Estimates, from a fitted model

For each compound: ML-estimated formation enthalpy [eV/at.]; ML-estimated bulk modulus [GPa]
HNSr2 -0.74, 48.5
ErF4Na -4.0, 76
Hg2C6 0.50, 44.0
BiO0.5Te0.5I -0.64, 27.8
Ag9S2Sb3Se11W2 -0.25, 29.5
Mg2O5S -2.5, 73
FeN2Na3 -0.26, 53
BaS6V2 -1.2, 33.3
Cl4N6O2 0.12, 7.3
Br9DySn3 -1.2, 19.3
Al2Hf3 -0.40, 120
As3Y4 -1.5, 84
AuCl6Fe -0.66, 15.3
ClO -0.15, 6.7
NbH5 (C2/m) 0.05, 42.2
Co2HO5V -1.7, 91